| compound | symmetry | case | theory | γ_surf [J/m2] |
|---|---|---|---|---|
| Co2IrGa4 (100) | I4/mmm, No. 139 | - | ML-r2SCAN meta-GGA | 1.4 |
| Mn3Ir25 (3-1-21) | R3, No. 146 | - | ML-r2SCAN meta-GGA | 2.7 |
| Ti4VAl2ScN2 (11-20) | R3m, No. 160 | - | ML-r2SCAN meta-GGA | 2.2 |
| Y2MnBBi | Cmcm | (021) surface | ML-GGA-PBEsol | 1.2 |
| Mg3Pt12Ge | P4/mmm | (111) surface | ML-r2SCAN meta-GGA | 1.7 |
| La2PtAg | P21/m | (012) surface | ML-r2SCAN meta-GGA | 0.8 |
| Fe2O2SiB6 | Cmmm | (131) surface | ML-GGA-PBEsol | 1.3 |
| LaSbS (101) | P4/nmm, No. 129 | - | ML-r2SCAN+D4 | 0.7 |
| ScVNi2 (311) | Fm-3m, No. 225 | - | ML-r2SCAN meta-GGA | 1.8 |
| Sr4CaVCr2O12 | Cmce | (001) surface | ML-r2SCAN+U | 1.0 |
| V3IrB8 (11-20) | P3m1, No. 156 | - | ML-r2SCAN meta-GGA | 2.7 |
| La10Mg3Zr6Ga12Au6 (201) | P4/mbm, No. 127 | - | ML-r2SCAN meta-GGA | 1.2 |